These calculated values have been blurred a little, so none is exact

At the approximate HSE06 level, a nearest-neighbor pair of O in place of one C atom and Ge in place of one C atom in C (Fd-3m) shows a transition level above valence band (0/-1) of 3.55 eV. According to approximate HSE06, an empty Si lattice site as a nearest neighbour of one Al atom in place of a host Si atom in 4H-SiC (P63mc) (remark: Al_Si–v_Si(-1) can rearrange into a lower defect; Al_Si–v_Si can rearrange into a lower defect) has a -1/-2 charge-state transition energy above the VBM of 2.02 eV. At the approximate HSE06 level, N at an O site paired with a P_Si substitution in α-quartz SiO2 shows a E(+1/0) − E_VBM of 1.28 eV. According to approximate HSE06, the Ta_Hf substitutional defect next to Zr on the Hf sublattice in ferroelectric orthorhombic HfO2 (remark: some electrons of Ta_Hf–Zr_Hf(-4) may be the host's own; some electrons of Ta_Hf–Zr_Hf(-5) may be the host's own; Ta_Hf–Zr_Hf(-5) may not be converged) has a ε(-4/-5) above the valence band maximum of 5.39 eV. At the approximate HSE06 level, the Mg-on-Ti substitution adjacent to one Na atom in place of a host Sr atom in antiferrodistortive SrTiO3 (remark: sensitive to the host's soft mode; the perfect host can distort, which the reference lacks; the host may rearrange around Mg_Ti–Na_Sr(0); the host may rearrange around Mg_Ti–Na_Sr(-1)) shows a 0/-1 charge-state transition energy above the VBM of 0.85 eV. At the approximate HSE06 level, a nearest-neighbor pair of a nitrogen vacancy and a S_N substitution in wurtzite AlN shows a transition level above valence band (+3/+2) of 0.08 eV. At the approximate HSE06 level, N on O's site next to Si on Hf's site in hafnon, HfSiO4 shows a thermodynamic -2/-3 level above the valence band of 5.98 eV. At the approximate HSE06 level, a complex of the Cl_O substitutional defect and one Ta atom in place of a host Zr atom at nearest-neighbour separation in monoclinic ZrO2 (P21/c) shows a location of ε(+2/+1) above the valence band edge of 4.75 eV.